# ML estimates for real and hypothetical materials

With ML-r2SCAN, we obtain for Li6Sn3Sb2W2O17(101) surface in P21, #4 a surface energy of 0.5 J/m2.
Calculations on Fdd2 Au2O3(010) on P-3m1 CaZn2P2(10-11) with ML-r2SCAN+rVV10 with HSE06 band edges yield a valence offset (film less substrate) of -1.2 eV.
Calculations on P63/mmc Mg(10-11) on P-3m1 HfS2(0001) with ML-r2SCAN+rVV10 (remark: this method failed a lab check) yield a work of separation of 0.7 J/m².
Calculations on glassy tantalum titanium silicon oxide (Ta0.47Ti0.44Si0.09O2.235) with ML-r2SCAN with HSE06's shift (remark: a learned potential made the glass; this method failed a lab check) yield a predicted Tauc gap of 4.3 eV.
Calculations on C11H10Cl2N4 in C2/c, #15 with ML-HSE06 yield a predicted band gap of 3.9 eV.
With ML-r2SCAN+rVV10, we obtain for Re(0001) on top of Mo-ended Mo3Si(110) (A15 type) (remark: this method failed a lab check) a work of separation of 5.0 J/m².
With ML-r2SCAN, we obtain for the (11-20) face of Mn9Fe2Co4Si9 (manganese iron cobalt silicide) in P63/mcm, #193 a work function of 4.6 eV.
Calculations on Y4TeS2(10-17) surface in R-3m, #166 with ML-r2SCAN yield a work function of 2.9 eV.